Estimates only: a machine-learned model predicted what each named method would give, and no value below is a calculation or measurement. Some random noise has been added.

If estimated r2SCAN+rVV10 is used for an overlayer of Pt(001) on PtCoO2(11-20) (delafossite structure) with H at a dose of 5.8e14 cm^-2 at the buried interface (remark: this method has passed no lab check, and failed one on pairs that react), the resulting film-substrate work of separation (including relaxation, with the impurity remaining on the surface where it is more stable) is 2.3 J/m2.
Based on estimated r2SCAN, the interface segregation energy (referenced to the dopant inside the semiconductor, negative if the best interface site attracts it) for substitutional In at the plane of contact between CoSi and Si(110) (remark: an idealized interface) is estimated at about -1.2 eV.
As for Al(111)/CrB-type TaB(111) with 11.1 Al atoms per square nanometre between film and substrate (remark: this method has passed no lab check, and failed one on pairs that react), the relaxed separation work (lower of the values for leaving the impurity on the film or on the substrate) with estimated r2SCAN+rVV10 comes out at 1.9 J/m2.
For a system consisting of a single Mg atom replacing Ge at an interface site in the amorphous Al0.8Y0.2O1.5/Ge(001) stack (remark: an idealized interface; a learned potential made the glass), the estimated r2SCAN segregation energy (best interface site versus semiconductor bulk, negative values favour pile-up) is -3.14 eV.
Using estimated HSE06, we find that the defect-pair binding energy for the nearest-neighbour configuration of Bi occupying one Zr site and an empty O lattice site in ZrO2 (P21/c) (remark: all defects neutral) is 1.9 eV.
System: substitutional La on the Ge site adjacent to a single Ba atom replacing Si in SiGe; functional: estimated HSE06; neutral-pair binding energy (positive when the pair is more stable than its separate neutral parts): 2.04 eV.
Within the estimated r2SCAN approximation, the bulk-to-interface segregation energy for P on the Si sublattice at the Tl/Si(001) interface (remark: an idealized interface) takes the value -0.9 eV.
Question: For Zn(0001) on CrB-type TaB(111) with H at a dose of 1.2e15 cm^-2 trapped beneath the film (remark: not checked against measurements), what is the relaxed interfacial work of separation in estimated r2SCAN? Answer: 0.82 J/m2.
Within estimated HSE06, the binding energy (separated minus paired, all defects neutral) for the nearest-neighbour pair of substitutional Mg and Mo on a host lattice site in Ge comes to 1.0 eV.
The estimated HSE06 number for the total binding energy (fully separated minus clustered, neutral charge states throughout) of the Be2Mg2V cluster in silicon is 5.76 eV.
The energy of segregation (dopant at the optimal interface site minus dopant in the semiconductor) that estimated r2SCAN assigns to substitutional B on the Si site at the plane of contact between Mg and Si(111) (remark: an idealized interface) is -0.4 eV.
For the nearest-neighbour configuration of an extra Ag atom between lattice sites and the N-on-As substitution in AlAs (F-43m), estimated HSE06 gives the binding energy (separated minus paired, all defects neutral) as about 0.2 eV.
The predicted pair binding energy (energy of the isolated neutral defects minus that of the neutral pair) for SiGe (F-43m) with a single Ba atom replacing Ge sitting right next to one Li atom in place of a host Ge atom, using estimated HSE06, is 1.5 eV.
For the pair binding energy for the nearest-neighbour configuration of In at a site normally held by Y and an interstitial Al atom in Y2O3 (Ia-3) (remark: all defects neutral), the estimated HSE06 value is about 1.7 eV.
The short answer is that the estimated r2SCAN best-site segregation energy (interface minus semiconductor interior) for an extra H atom between lattice sites at the Ge(001) face beneath a layer of amorphous Lu0.8Nb0.2O1.7 (remark: an idealized interface; a learned potential made the glass) is about -0.34 eV.
The estimated r2SCAN prediction for the minimum segregation energy (interface minus semiconductor interior, at the most favourable site) of C on a host lattice site at the Zr3Cu4Si2/Si(110) interface (remark: an idealized interface) is about -1.0 eV.
Going by estimated r2SCAN, the segregation energy per dopant atom for a substitutional S atom at the junction of LaZn and Si(001) (remark: an idealized interface) should be about -4.1 eV.
